Machine-learning estimates, not calculations

According to surrogate HSE, Mg on the Si site complexed with B on the C site (MgSi–BC) in 4H-silicon carbide has a binding energy (positive if they attract) (B_C(0) + Mg_Si(+1) → B_C–Mg_Si(+1)) of 1.51 eV.
According to ML-r²SCAN, interstitial Mo (Moᵢ) diffusion in garnet YAG (space group Ia3̄d, cubic) (neutral) has a migration barrier of 1.11 eV.
According to ML-estimated HSE, vanadium migration by the interstitial mechanism in LaAlO3 (space group R-3c) (rhombohedral, charge +3) has a migration barrier of 1.79 eV.
According to surrogate HSE, Mg on the Ti site complexed with Cu on the Ti site (MgTi–CuTi) in anatase titanium dioxide has a binding energy (positive if they attract) (between neutral defects) of 0.84 eV.
According to surrogate HSE, N at an interstitial site complexed with Na on the Si site (Nᵢ–Na_Si) in zircon-type hafnium silicate has a binding energy (positive if they attract) (between neutral defects) of 4.16 eV.
According to estimated HSE, interstitial Hf (Hfᵢ) diffusion in corundum alumina (space group R3̄c, rhombohedral) (neutral) has a migration barrier of 2.08 eV.
According to ML-predicted HSE, a Sr antisite on the O site complexed with Re on the Sr site (SrO–ReSr) in tetragonal strontium titanate has a binding energy (positive if they attract) (Re_Sr(0) + Sr_O(0) → Re_Sr–Sr_O(0)) of 1.59 eV.
At the ML-predicted HSE level, Te on the O site complexed with Si on the Hf site (TeO–SiHf) in monoclinic hafnium oxide (remark: shallow levels aren't counted) shows a transition level below conduction band (+6/+4) of 4.83 eV.
According to ML-r²SCAN, interstitial Ge (Geᵢ) diffusion in rhombohedral lithium tantalate (space group R3c, rhombohedral) (+4 charge state) has a migration barrier of 2.51 eV.
At the ML-HSE level, Y on the Zr site complexed with Ag on the Zr site (YZr–AgZr) in m-zirconia (remark: shallow levels aren't counted) shows a transition level above valence band (-2/-3) of 2.07 eV.
According to ML-estimated HSE, N on the As site complexed with F on the As site (NAs–FAs) in zinc-blende boron arsenide (remark: shallow levels aren't counted) has a transition level below conduction band (-1/-2) of 0.28 eV.
According to ML-r²SCAN, interstitial Fe (Feᵢ) diffusion in bixbyite indium oxide (space group Ia3̄, cubic) (+1 charge state) has a migration barrier of 0.62 eV.
According to ML-HSE, Ti on Ge's site next to a vacancy of Ge in alpha-quartz GeO2 (space group P3121) (remark: shallow levels aren't counted) has a transition level above valence band (0/-1) of 3.17 eV.
According to ML-estimated HSE, Zr on the Ce site complexed with Se on the O site (ZrCe–SeO) in ceria (CeO₂) has a binding energy (positive if they attract) (Se_O(0) + Zr_Ce(0) → Se_O–Zr_Ce(0)) of 0.67 eV.
At the ML-estimated HSE level, Te on the N site complexed with Al on the Ga site (TeN–AlGa) in alpha-gallium nitride shows a binding energy (positive if they attract) (Al_Ga(0) + Te_N(+2) → Al_Ga–Te_N(+2)) of 0.04 eV.
According to ML-HSE, H at an interstitial site complexed with substitutional Cu (Hᵢ–Cu_Si) in diamond cubic silicon has a binding energy (positive if they attract) (between neutral defects) of 1.87 eV.